Estimates, from a fitted model

# ML-estimated elastic modulus E [GPa]; ML-estimated bulk modulus K [gigapascals]; ML-estimated shear modulus [gigapascals]
CrMoO<sub>6</sub> is 40 28.8 15.9
GeCN<sub>2</sub> is 120 65 51
Ca<sub>2</sub>Tl<sub>4</sub>Fe<sub>6</sub>Si<sub>6</sub>Ge is 130 88 49.3
Mn<sub>3</sub>Al<sub>0.8</sub>Sn<sub>0.2</sub>C is 200 139 80
Hf<sub>0.97</sub>V<sub>0.03</sub>C<sub>0.97</sub> (Fm-3m, No. 225) is 440 243 189
La<sub>2</sub>ScGdO<sub>6</sub> is 190 152 76
PdP is 130 136 48.0
Ti0.45Pt0.55B2 (P6/mmm) is 360 250 147
Hf<sub>0.83</sub>Ti<sub>0.17</sub>B<sub>2</sub> is 548 255 250
Er<sub>7</sub>B<sub>2</sub>Cl<sub>12</sub>P is 50 42.7 19.3
Li<sub>3</sub>Hg<sub>2</sub>In<sub>3</sub>Te<sub>8</sub> is 31 29.6 11.9
BaFe2P0.47As1.53 is 110 72 44.3
Ti<sub>4</sub>Hf<sub>0.02</sub>Zr<sub>0.98</sub>C<sub>4</sub>N is 460 241 190
BaAs<sub>2</sub>H<sub>4</sub>O<sub>4</sub> is 34 24.0 13.3
Gd<sub>3</sub>NbO<sub>7</sub> is 180 132 74
Ni<sub>3</sub>In<sub>4</sub>N<sub>20</sub>H<sub>12</sub> is 74 54 28.9
Ti<sub>3</sub>ZnC<sub>2</sub> is 270 161 113
Ba3.9Ca0.1Zr3O10 (I4/mmm) is 190 134 76
Ti<sub>0.06</sub>Ta<sub>0.94</sub>C is 514 344 221
Ni<sub>4</sub>Sn<sub>7.27</sub>Sb<sub>4.73</sub> is 100 84 39.1
Ti<sub>3</sub>Rh<sub>2</sub>C<sub>3</sub>N<sub>2</sub> is 310 258 124
V<sub>0.23</sub>Ti<sub>0.77</sub>C is 470 252 198
Sr<sub>2</sub>Rh<sub>7</sub> is 150 139 54
CdNd<sub>5</sub> is 45 36.3 17.1